Surrogate-model predictions for known or invented materials (not calculations)

ML-r2SCAN+rVV10 predicts that C8H12FeCsN8 [C2/c] has an electron effective mass of 29 electron masses.

ML-r2SCAN predicts that VNa2TeO6 [R-3m] has an electron effective mass of 3.4 electron masses.

ML-r2SCAN+rVV10 gives Bi3Se2S2F [C2/m] an electron effective mass of 0.250 electron masses.

ML-HSE06 with spin-orbit coupling where it matters, over all directions gives GaSbO3 [R-3] an electron effective mass of 0.99 electron masses.

ML-r2SCAN gives BiTaO4 [Cmcm] an electron effective mass of 0.67 electron masses.

ML-HSE06 with spin-orbit coupling where it matters, over all directions gives BiSn2Sr6RbP6 [Amm2] (carriers: electrons) an electron effective mass of 0.39 electron masses.

ML-r2SCAN+rVV10 gives HgK2Cs2As2 [R-3m] an electron effective mass of 0.31 electron masses.

ML-r2SCAN+rVV10 predicts that Rb12Te3As4S9 [P2/c] has an electron effective mass of 1.86 electron masses.

ML-r2SCAN gives YNb3(PO4)6 [R3] an electron effective mass of 7.8 electron masses.

ML-r2SCAN+rVV10 gives C30H24Cl2CuV4O2 [P-1] an electron effective mass of 14.3 electron masses.

ML-r2SCAN+rVV10 predicts that In2YGaI6 [P-1] has an electron effective mass of 0.74 electron masses.

ML-r2SCAN predicts that Rb3AsO4 [P2/c] has an electron effective mass of 0.47 electron masses.